- La2GeTe4(4 0 -3) slab in C2/m, #12: ML-r2SCAN+rVV10 surface energy σ 0.37 J m-2
- Ba8TeAsPd in P4/mmm, (113) surface: ML-LDA surface energy σ 0.39 J m-2
- Ag8Be16InGa7Te32(1 0 2) slab in I-42m, #121: ML-r2SCAN surface energy σ 0.35 J m-2
- CaMg3Zn4I16(10-10) slab in P63mc, #186: ML-r2SCAN+rVV10 surface energy σ 0.19 J m-2
- LaPt2Sn(10-10) slab in P63/mmc, #194: ML-r2SCAN surface energy σ 1.19 J m-2
- K5TcO6 in C2/m, (10-1) surface: ML-r2SCAN surface energy σ 0.38 J m-2
- Rb2CeAg2Te4(1 0 -1) slab in C2/m, #12: ML-r2SCAN+rVV10 surface energy σ 0.36 J m-2
- Sc6SnSe5(1 1 -1) slab in C2/m, #12: ML-r2SCAN surface energy σ 0.66 J m-2